1. amorphous Sn65Zr24In11 oxide: ML-r2SCAN+rVV10 (remark: a learned potential made the glass) formation energy -2.21 eV/atom
2. amorphous aluminum hafnium niobium oxide (Al0.6Hf0.27Nb0.13O1.765): ML-r2SCAN+rVV10 (remark: a learned potential made the glass) formation energy -3.31 eV/atom
3. amorphous silicon lithium magnesium oxide (Si0.69Li0.22Mg0.09O1.58): ML-r2SCAN+rVV10 (remark: a learned potential made the glass) formation energy -2.90 eV/atom
4. amorphous In39Si21Ge7Te33: ML-r2SCAN+rVV10 (remark: a learned potential made the glass) formation energy -0.09 eV/atom
5. amorphous barium tantalum strontium aluminum oxide (Ba0.51Ta0.2Sr0.15Al0.14O1.37): ML-r2SCAN+rVV10 (remark: a learned potential made the glass) formation energy -3.21 eV/atom
6. amorphous zirconium aluminum hafnium oxide (Zr0.55Al0.34Hf0.11O1.83): ML-r2SCAN+rVV10 (remark: a learned potential made the glass) formation energy -3.54 eV/atom
7. amorphous Ge43Si34S23: ML-r2SCAN+rVV10 (remark: a learned potential made the glass) formation energy -0.04 eV/atom
8. amorphous Y-Ta-O (cation ratio Y:Ta = 90:10): ML-r2SCAN+rVV10 (remark: a learned potential made the glass) formation energy -3.75 eV/atom
9. amorphous Lu54Mo42Hf4 oxide: ML-r2SCAN+rVV10 (remark: a learned potential made the glass) formation energy -3.09 eV/atom
10. amorphous Ta-Ba-O (cation ratio Ta:Ba = 81:19): ML-r2SCAN+rVV10 (remark: a learned potential made the glass) formation energy -3.12 eV/atom
11. amorphous bismuth silicon oxide (Bi0.72Si0.28O1.64): ML-r2SCAN+rVV10 (remark: a learned potential made the glass) formation energy -1.86 eV/atom
12. amorphous tellurium bismuth scandium oxide (Te0.68Bi0.27Sc0.05O1.84): ML-r2SCAN+rVV10 (remark: a learned potential made the glass) formation energy -1.28 eV/atom